MgAu2F8 (P21/c), Cu on Mg's site | ML-DD-RSH-CAM (remark: further charges may be stable) | (0/-) charge transition level above the VBM: 5.58 eV
PdAg<sub>6</sub>Cu<sub>8</sub>CoY<sub>2</sub> (P-1) | ML-r²SCAN | free-carrier plasma frequency: 3.75 eV
Li4Sr4Sb3P (P63/mmc) | ML-HSE | estimated bandgap: 1.48 eV
In0.125Al0.3125Ga0.5625As/Al0.375Ga0.625As0.75P0.25 on InP(001) | ML-HSE06 + spin-orbit coupling (remark: this method failed a lab check) | valence-band offset (In<sub>0.125</sub>Al<sub>0.3125</sub>Ga<sub>0.5625</sub>As minus Al<sub>0.375</sub>Ga<sub>0.625</sub>As<sub>0.75</sub>P<sub>0.25</sub>): 0.04 eV
amorphous SiO<sub>2</sub>–HfO<sub>2</sub> dielectric stack whose Dy–Ca–O interlayer contains 10.9×10¹⁴ cations per square centimetre (50% Dy and 50% Ca) | ML-r²SCAN (remark: a learned potential made the glass; this method failed a lab check; the HfO2 is largely crystalline) | threshold-voltage change (ΔV<sub>TH</sub>): -0.668 V
zinc selenide (110)–nickel diarsenide interface | ML-r²SCAN with HSE06 band edges (remark: this method failed a lab check) | Schottky barrier Φ<sub>n</sub>: 1.19 eV
AuGeSe<sub>3</sub> (C2/m) | ML-r²SCAN+rVV10 | K<sub>0</sub>: 28.9 GPa
(001) GaCu<sub>3</sub> surface (Pmmn) | ML-r²SCAN | DFT-r2SCAN adsorption energy of atomic fluorine: -0.38 eV